Approximate values from a learned model for possibly hypothetical materials (not simulated directly):

* Tl2SrBr8 [#12]: ML-r2SCAN+SOC linear-in-k valence-band spin-splitting parameter 0.0000 eV Å
* C13Ag6CrO5 [#2]: ML-r2SCAN+SOC linear-in-k valence-band spin-splitting parameter 0.0000 eV Å
* Ba3CaO4 [Pm-3m]: ML-r2SCAN+SOC linear-in-k valence-band spin-splitting parameter 0.0000 eV Å
* C4H6N8O8 [#4]: ML-r2SCAN+SOC linear-in-k valence-band spin-splitting parameter 0.0260 eV Å
* AgNbS3 [#62]: ML-r2SCAN+SOC linear-in-k valence-band spin-splitting parameter 0.0000 eV Å
* Se14H26BaO20S2 [#2]: ML-r2SCAN+SOC linear-in-k valence-band spin-splitting parameter 0.0000 eV Å
* C26H36Cl2O6P2 [#2]: ML-r2SCAN+SOC linear-in-k valence-band spin-splitting parameter 0.0000 eV Å
* Lu2BiInO7 [#74]: ML-r2SCAN+SOC linear-in-k valence-band spin-splitting parameter 0.0000 eV Å
* Zn2Se7Cl6 [P-1]: ML-r2SCAN+SOC linear-in-k valence-band spin-splitting parameter 0.0000 eV Å
* ordered Mg0.5Zn0.5MoO4 [#63]: ML-r2SCAN+SOC linear-in-k valence-band spin-splitting parameter 0.0000 eV Å
* Na3PdIn3O8 [R-3m]: ML-r2SCAN+SOC linear-in-k valence-band spin-splitting parameter 0.0000 eV Å
* Ge(SeO4)2 [#12]: ML-r2SCAN+SOC linear-in-k valence-band spin-splitting parameter 0.0000 eV Å
* AsPS4 [#11]: ML-r2SCAN+SOC linear-in-k valence-band spin-splitting parameter 0.0000 eV Å
* C18H13TaO [#15]: ML-r2SCAN+SOC linear-in-k valence-band spin-splitting parameter 0.0000 eV Å
* C14H14N4S2 [P21/c]: ML-r2SCAN+SOC linear-in-k valence-band spin-splitting parameter 0.0000 eV Å
* C9H11MoO6S [#9]: ML-r2SCAN+SOC linear-in-k valence-band spin-splitting parameter 0.0814 eV Å